Surrogate-model predictions (not calculations)

Calculations on a (10-1) slab of monoclinic BaCaGeS4 (P21/m, monoclinic) (from the bulk band edges) with ML-HSE yield a valence band maximum below the vacuum level of 5.05 eV.

With ML-r²SCAN, we obtain for the (114) surface of EuBi2O4Cl (P4/mmm) (from the bulk band edges) a valence band maximum below the vacuum level of 5.65 eV.

Calculations on the (010) surface of V5Zn3O14 (Cmce) (from the bulk band edges) with ML-HSE yield a valence band maximum below the vacuum level of 7.14 eV.

Calculations on a (10-11) slab of trigonal TiB4O2N4 (P3, trigonal) (from the bulk band edges) with ML-HSE yield a valence band maximum below the vacuum level of 6.63 eV.

Calculations on a (102) slab of tetragonal CaCdZn2Te4 (calcium cadmium zinc telluride) (I-42m, tetragonal) (from the bulk band edges) with ML-r²SCAN+rVV10 yield a valence band maximum below the vacuum level of 5.47 eV.

Calculations on a (110) slab of monoclinic Ag2Ti6O13 (silver titanium oxide) (C2/m, monoclinic) (from the bulk band edges) with ML-HSE yield a valence band maximum below the vacuum level of 7.17 eV.

Calculations on the (100) surface of Tl4Ca3O9 (P42/mnm) (from the bulk band edges) with ML-r²SCAN yield a valence band maximum below the vacuum level of 5.72 eV.

Calculations on a (110) slab of cubic intermetallic TiPtSn (F-43m, cubic) (from the bulk band edges) with ML-HSE yield a valence band maximum below the vacuum level of 4.85 eV.

With ML-r²SCAN, we obtain for the (010) surface of C14H18N4 (Pc) (from the bulk band edges) a valence band maximum below the vacuum level of 5.02 eV.

Calculations on a (101) slab of tetragonal Co2Ag4Sn2P4Se11 (P4mm, tetragonal) (from the bulk band edges) with ML-HSE yield a valence band maximum below the vacuum level of 5.37 eV.

With ML-r²SCAN, we obtain for a (213) slab of tetragonal Sr3In2O5F2 (I4/mmm, tetragonal) (from the bulk band edges) a valence band maximum below the vacuum level of 3.83 eV.

Calculations on the (001) surface of RbNa2Fe2F9 (P21/m) (from the bulk band edges) with ML-r²SCAN+U yield a valence band maximum below the vacuum level of 7.69 eV.

With ML-HSE, we obtain for a (111) slab of orthorhombic Ga3IO8 (Cmmm, orthorhombic) (from the bulk band edges) a valence band maximum below the vacuum level of 8.30 eV.

Calculations on a (31-2) slab of monoclinic AlVO4 (aluminium vanadate) (C2/m, monoclinic) (from the bulk band edges) with ML-HSE yield a valence band maximum below the vacuum level of 8.63 eV.

With ML-HSE, we obtain for a (001) slab of monoclinic SrZr(AsO4)2 (C2/m, monoclinic) (from the bulk band edges) a valence band maximum below the vacuum level of 6.17 eV.

Calculations on a (100) slab of orthorhombic As4Se3 (tetraarsenic triselenide) (Pnma, orthorhombic) (from the bulk band edges) with ML-HSE yield a valence band maximum below the vacuum level of 5.73 eV.

Calculations on the (010) surface of Ag3VO2S2 (Cmm2) (from the bulk band edges) with ML-HSE yield a valence band maximum below the vacuum level of 6.39 eV.

With ML-r²SCAN, we obtain for a (0001) slab of trigonal BaZn2As2 (barium zinc arsenide) (P-3m1, trigonal) (from the bulk band edges) a valence band maximum below the vacuum level of 4.63 eV.

With ML-r²SCAN+U, we obtain for a (001) slab of monoclinic RaNaCo4O8 (radium sodium cobalt oxide) (C2/m, monoclinic) (from the bulk band edges) a valence band maximum below the vacuum level of 2.86 eV.

With ML-r²SCAN+rVV10, we obtain for a (331) slab of cubic ThCoSb (thorium cobalt antimonide) (F-43m, cubic) (from the bulk band edges) a valence band maximum below the vacuum level of 3.88 eV.

Calculations on a (001) slab of monoclinic ScGaAl2O6 (scandium gallium aluminum oxide) (Cm, monoclinic) (from the bulk band edges) with ML-r²SCAN yield a valence band maximum below the vacuum level of 7.80 eV.

With ML-r²SCAN+rVV10, we obtain for a (001) slab of tetragonal GdOBr (gadolinium oxybromide) (P4/nmm, tetragonal) (from the bulk band edges) a valence band maximum below the vacuum level of 7.45 eV.

Calculations on the (010) surface of K2Ge3Te9Pb5 (Pm) (from the bulk band edges) with ML-r²SCAN yield a valence band maximum below the vacuum level of 4.53 eV.

With ML-r²SCAN+U, we obtain for a (100) slab of monoclinic CoF3 (cobalt trifluoride) (C2/c, monoclinic) (from the bulk band edges) a valence band maximum below the vacuum level of 10.37 eV.

With ML-HSE, we obtain for a (101) slab of orthorhombic LaMnInO5 (lanthanum manganese indium oxide) (Pbam, orthorhombic) (from the bulk band edges) a valence band maximum below the vacuum level of 6.52 eV.

Calculations on a (112) slab of tetragonal CdZnTe2 (cadmium zinc telluride) (P-4m2, tetragonal) (from the bulk band edges) with ML-r²SCAN+rVV10 yield a valence band maximum below the vacuum level of 5.41 eV.

With ML-r²SCAN, we obtain for a (112) slab of tetragonal SrSc2ZnO5 (strontium scandium zinc oxide) (I4/mcm, tetragonal) (from the bulk band edges) a valence band maximum below the vacuum level of 5.38 eV.

With ML-r²SCAN+U, we obtain for a (210) slab of tetragonal MgGeUO6 (P42nm, tetragonal) (from the bulk band edges) a valence band maximum below the vacuum level of 7.42 eV.

With ML-r²SCAN, we obtain for the (102) surface of CuGaTe2 (I-42d) (from the bulk band edges) a valence band maximum below the vacuum level of 4.71 eV.

Calculations on a (10-11) slab of hexagonal Ce3CdAlS7 (cerium cadmium aluminum sulfide) (P63, hexagonal) (from the bulk band edges) with ML-HSE yield a valence band maximum below the vacuum level of 6.04 eV.

Calculations on a (010) slab of monoclinic Bi2CoGaO6 (bismuth cobalt gallium oxide) (Cm, monoclinic) (from the bulk band edges) with ML-HSE yield a valence band maximum below the vacuum level of 6.90 eV.

Calculations on a (100) slab of monoclinic C5H3ClCuNS (P21/c, monoclinic) (from the bulk band edges) with ML-HSE yield a valence band maximum below the vacuum level of 4.74 eV.